Estimates, from a fitted model

Columns: ML-estimated energy gap [eV]; ML-estimated volume per atom [Å^3]; ML-estimated static dielectric constant ε_s
In3AsS5Br2 2.4 25.6 18.2
La2SrTe5O14 3.8 16.21 17.2
Sr2Ca3Al2Te8 1.9 32.1 12.6
P-1 Te4TaBr5 1.1 32.8 12.0
Al0.74Ga0.26N 5.2 10.69 9.1
Ba2ZnO2Ni2Se2 1.0 18.66 17.6
barium lead fluoride Ba0.8Pb0.2F2 6.6 18.70 11.1
Cs4Dy2MnAg6Te9 1.2 32.8 11.9
strontium calcium oxide Sr0.8Ca0.2O 5.6 16.33 14.9
Li2GeSe2.1S0.9 2.5 22.3 8.4
Ge4P4Ru 1.5 17.85 19.6
Nd2VCoO6 0.57 11.77 21.2
ordered AlSb0.5As0.5 (I-42d, no. 122) 1.7 25.6 11.1
rubidium manganese sulfide Rb3Mn2S4 2.4 28.2 8.4
strontium lanthanum selenide SrLa4Se7 1.9 26.8 20.8
Ca4Ga2O2Se5 3.0 22.5 11.5